# Output of a DFT surrogate for possibly hypothetical materials (not first-principles results)

At the ML-DFT-r2SCAN level, the (02$\bar{2}$1) face of rhombohedral Ba$_{2}$SrB$_{2}$P$_{4}$ [R$\bar{3}$m, #166] shows an IP of 3.82 eV.